ML-r²SCAN+rVV10 predicts that monoclinic Eu2Nb2SnO7 (space group P21/c, #14) has an elastic shear modulus of 55 GPa. ML-r²SCAN+rVV10 predicts that hexagonal BiTaS2 (space group P63/mmc, #194) has an elastic shear modulus of 29.6 GPa. ML-r²SCAN+rVV10 gives monoclinic Cu6P5Ir3Se8S3 (space group Pm, #6) an elastic shear modulus of 50 GPa. ML-r²SCAN+rVV10 gives monoclinic LiMg10O9(OH)F2 (space group Cm, #8) an elastic shear modulus of 87 GPa. ML-r²SCAN gives monoclinic Zr4Cu2S (space group C2/m, #12) an elastic shear modulus of 49 GPa. ML-r²SCAN gives hexagonal MgCo6As2P2 (space group P63/m, #176) an elastic shear modulus of 83 GPa. ML-r²SCAN+rVV10 predicts that monoclinic Mo2Sb3P2 (space group C2/m, #12) has an elastic shear modulus of 60 GPa. ML-r²SCAN+D4 predicts that cubic YAg2RuS3 (space group F-43m, #216) has an elastic shear modulus of 17.6 GPa. ML-r²SCAN+rVV10 predicts that C7H14FN10O6Sm (space group P-1) has an elastic shear modulus of 11.1 GPa. ML-r²SCAN gives rhombohedral Y6Ir5Ru7Pt35 (space group R3m, #160) an elastic shear modulus of 97 GPa. ML-r²SCAN+rVV10 predicts that triclinic Si8ZrAs7S24 (space group P1, #1) has an elastic shear modulus of 11.7 GPa. ML-r²SCAN gives tetragonal NiAu4Ag5 (space group P4/mmm, #123) an elastic shear modulus of 29.2 GPa. ML-r²SCAN predicts that orthorhombic Sr2PdCuAl4 (space group Amm2, #38) has an elastic shear modulus of 36.3 GPa. ML-r²SCAN predicts that trigonal LiBiTe2 (space group P3m1, #156) has an elastic shear modulus of 12.5 GPa. ML-r²SCAN predicts that orthorhombic Ba3MoAs4 (space group Pbca, #61) has an elastic shear modulus of 17.3 GPa. ML-r²SCAN gives tetragonal AgIn2TiBi2 (space group I4mm, #107) an elastic shear modulus of 18.0 GPa.